Surrogate-model predictions

Formula  Functional  Remark  Interface separation energy [J/m^2]
SrIn2O4 (001) grown on CsPbF3 (100)  ML-r2SCAN+rVV10  -  1.02
Fm-3m Pd(110) on Fd-3m LaRu2(100)  ML-r2SCAN+rVV10  -  4.29
AlTi4N3 (0001) grown on Nb3Pt (111)  ML-r2SCAN+rVV10  -  4.36
Fm-3m TiN(100) on Fm-3m LiI(100)  ML-r2SCAN+rVV10  this method failed a lab check: work of separation  0.46
HoMg (100) grown on SrMoO4 (001)  ML-r2SCAN+rVV10  this method failed a lab check: work of separation  2.6
PrMg (110) grown on MoN (10-10)  ML-r2SCAN+rVV10  -  3.04
Na (110) grown on SrF2 (111)  ML-r2SCAN+rVV10  this method failed a lab check: work of separation  0.29
Nb5Si3 (101) grown on In (101)  ML-r2SCAN+rVV10  -  2.49